At the ML-DFT (r2SCAN) level, Cu₄RuO₆ (Pnn2, No. 34) (T/K = 300) shows an isotopically pure lattice thermal conductivity of 6.0 W/mK.
According to ML-DFT (r2SCAN), LiAgGa₂O₄ (Pc, No. 7) (T/K = 300) has an isotopically pure lattice thermal conductivity of 2.82 W/mK.
At the ML-r²SCAN+rVV10 level, Be₂Zn₅Te₃SeS₃ (P1, No. 1) (temperature: 300) shows a mean κ_lat at room temperature with no phonon–isotope scattering (r2SCAN phonon BTE) of 11.7 W/mK.
According to ML-r²SCAN+U, Sr4FeNbO8 (Cmmm) (at 300 K) has an isotopically pure lattice thermal conductivity of 2.36 W/mK.